# Estimates from a network trained on simulations for real and hypothetical materials

an ML model of a dielectric-dependent hybrid + spin-orbit coupling gives the PbHf0.75Zr0.25O3/Pb0.5Ca0.5SnO3 interface, (001) orientation, at the in-plane lattice constant of Ca0.5Pb0.5HfO3 (remark: this method failed a lab check) a hole barrier from the first layer into the second of 0.11 eV. ML-PBEsol gives the (20-21) face of Hf5Pb2N4 (P-3m1) a work function of 3.54 eV.